Rough figures, taken from calculations and perturbed at random

germanium, Ga_Ge-Sn_Ge pair
functional: approximate HSE06
binding energy at E_F = mid-gap: -0.05 eV